Estimates, from a fitted model

# ML-estimated bulk modulus B [gigapascals]; ML-estimated thermal conductivity k [W/(m K)]; ML-estimated Debye temperature [K]; ML-estimated enthalpy of formation from the elements [eV/atom]; ML-estimated mean atomic volume [Å³]
CrPbS3 is 57 1.06 252 -0.69 20.3
Mg0.97Er0.03Ag is 66 124 275 -0.18 18.26
Ba3Ru2P2O12 is 80 2.43 332 -2.54 14.48
AlSe is 30 14.3 243 -0.98 24.3
Al0.6In0.4PO4 is 64 3.63 508 -2.71 12.22
Er2Sn2Mo2O13 is 130 2.81 403 -2.53 12.74
Sc2Cu5B2Ge is 130 21.0 406 -0.42 12.54
LiAg3(CrO3)2 is 120 2.01 346 -1.47 11.75
LaMn4Al12 is 100 7.7 496 -0.29 15.94
Gd7Ni3 (#186) is 46 2.43 183 -0.26 25.7
MgTi3 is 90 11.1 421 0.01 18.38
NbSnS is 100 9.7 308 -0.76 19.62
SrSi2NiO6 is 110 3.78 554 -2.87 11.69
Ca2RuReO6 is 190 3.71 473 -2.26 11.49
SrFe3CuBr9O29 is 31 1.98 266 -0.46 15.16
SiO is 39 15.9 518 -2.12 15.57
Ca4Ti2O7(OH)2 is 80 2.88 488 -3.00 12.13
Ga0.4B5.6As is 150 37.8 897 -0.20 9.69
SrBrCl is 35 1.10 213 -2.71 28.6
ErIrAl5 is 110 36.4 421 -0.65 17.70
TiGaAgIr is 170 6.9 230 -0.45 15.18
YFe4Bi12 is 65 1.84 168 -0.03 25.3
SrBi2Al2O7 is 70 1.53 319 -2.50 15.64
Co2Os2O7 is 210 8.4 450 -1.21 10.35